Output of a DFT surrogate for real and hypothetical materials (not first-principles results).

With ML-r²SCAN, we obtain for Pd4Pb3Zn (C2/m, No. 12) an energy of formation of -0.29 eV/atom.

With ML-r2SCAN+rVV10, we obtain for 1L h-BN/Sc(0001) a unrelaxed work of separation of 1.52 J/m².

Calculations on cubic ScPt3(100) on orthorhombic LaYO3(100) with ML-r2SCAN+rVV10 with HSE06 band edges (remark: this method failed a lab check) yield an electron barrier of 3.03 eV.

Calculations on In6Sn3Se13 (P-1, No. 2) with ML-HSE yield a predicted band gap of 0.81 eV.

With ML-r2SCAN with HSE06 band edges, we obtain for a Pt7Cu/ZnTe(110) Schottky contact (remark: this method failed a lab check) an electron barrier of 1.13 eV.

Calculations on KCoP3O9 (P-6c2, No. 188) with ML-r2SCAN+U and HSE06 yield an electronic permittivity of 2.41.

With ML-r²SCAN, we obtain for Ca2GdCuAs2O6 (Cm, No. 8) an energy of formation of -2.38 eV/atom.

With an ML model of a dielectric-dependent hybrid+SOC, we obtain for the interface of β-Ga2O3 with β-AlIn0.25Ga0.75O3 on β-Al0.75Ga1.25O3(001) (remark: this method failed a lab check) a hole barrier from the first layer into the second of 0.10 eV.